Surrogate-model predictions

With surrogate r2SCAN+rVV10, we obtain for a Mo3Al2C(110)/K2SnCl6(110) junction (remark: this method failed a lab check: work of separation) a work of separation of 1.32 J/m².
With surrogate r2SCAN+rVV10, we obtain for a TiAlN2(001) [rock salt (100)]/Ba2NF(01-12) junction (remark: this method failed a lab check: work of separation) a work of separation of 0.45 J/m².
With surrogate r2SCAN+rVV10, we obtain for a CuS2(110)/CoAl2O4(110) junction (remark: this method failed a lab check: work of separation) a work of separation of 1.26 J/m².
With surrogate r2SCAN+rVV10, we obtain for a Mg2Ge(111)/4H SiC(10-10) junction a work of separation of 1.7 J/m².
Calculations on a MnIr(112)/KCl(100) junction with surrogate r2SCAN+rVV10 (remark: this method failed a lab check: work of separation) yield a work of separation of 0.63 J/m².
With surrogate r2SCAN+rVV10, we obtain for a CaHCl(001)/Ca2Ta2O7(100) junction a work of separation of 0.47 J/m².
With surrogate r2SCAN+rVV10, we obtain for a HoTl(111)/Bi(0001) junction a work of separation of 1.54 J/m².
Calculations on an InF3(0001)/HfS3(001) junction with surrogate r2SCAN+rVV10 yield a work of separation of 0.26 J/m².